Machine-learning estimates, not calculations

Formula; Space group; System; Functional; Remark; Result
cubic boron arsenide; F-43m, #216; Cd–Li complex (Cd_B–Li_B); surrogate HSE06; -; binding energy (positive if they attract) (Cd_B(+1) + Li_B(0) → Cd_B–Li_B(+1)) 0.8 eV
zircon-type ZrSiO₄; I4₁/amd, #141; migration of the Ga interstitial, charge state +1; ML-predicted r2SCAN; -; migration barrier 0.22 eV
4H-silicon carbide; -; B–N complex (B_Si–Nᵢ); ML-estimated HSE06; shallow levels aren't counted; transition level above valence band (+1/0) 0.85 eV
diamond cubic silicon; Fd-3m, #227; Ca–N complex (Ca_Si–N_Si); ML-estimated HSE06; -; binding energy (positive if they attract) (Fermi level at the valence band's top) 2.02 eV